Surrogate-model predictions

Formula, Space group, Case, Functional, Result
wurtzite GaN, -, C_i-Fe_i complex, ML-estimated HSE06, "energy lowering upon pairing, C_i(0) + Fe_i(0) → C_i–Fe_i(0) 1.54 eV"
zinc-blende InP, F-43m, first-neighbour pair formed by Al at a site normally held by In and P on the In sublattice, ML-predicted HSE06, binding energy of the complex formed via Al_In(0) + P_In(0) → Al_In–P_In(0) 0.11 eV
monoclinic HfO2, P21/c, nearest-neighbour configuration of the Cu interstitial and one W atom in place of a host Hf atom, ML-estimated HSE06, binding energy at E_F = mid-gap 0.16 eV
beta-Ga2O3, -, complex of substitutional Sn on the Ga site and the Ga interstitial at nearest-neighbour separation, ML-predicted HSE06, binding energy (positive if they attract) (Sn_Ga(+1) + Ga_i(+3) → Sn_Ga–Ga_i(+4)) -1.18 eV
germanium, -, As on Ge's site next to interstitial Cr, ML-HSE06, energy released by the reaction As_Ge(+1) + Cr_i(0) + e⁻ → As_Ge–Cr_i(0) 0.26 eV
C, Fd-3m, antimony replacing a carbon atom paired with a fluorine interstitial, surrogate HSE06, binding energy of the 0 complex 1.12 eV
wurtzite AlN, -, interstitial Al next to interstitial N, surrogate HSE06, binding energy (positive if they attract) (Fermi level at the conduction band's bottom) 2.82 eV
silicon, -, "complex of a cobalt atom at an interstitial site and an extra, interstitial fluorine atom", ML-predicted HSE06, E_B (neutral) 1.57 eV